Machine-learning estimates:

Ga2Ni2Sr (space group Fddd) by ML-r2SCAN meta-GGA -> product of resistivity and electron mean free path along the least favourable axis 25.1 ×10⁻¹⁶ Ω m²
Ti3Pd2Zr3 (space group P-62m) by ML-r2SCAN meta-GGA -> product of resistivity and electron mean free path along the least favourable axis 27.6 ×10⁻¹⁶ Ω m²
AlCr3B3 (space group Cmcm) by ML-r2SCAN meta-GGA -> product of resistivity and electron mean free path along the least favourable axis 59 ×10⁻¹⁶ Ω m²
Pt8Ru2V (space group C2/m) by ML-r2SCAN meta-GGA -> product of resistivity and electron mean free path along the least favourable axis 12.6 ×10⁻¹⁶ Ω m²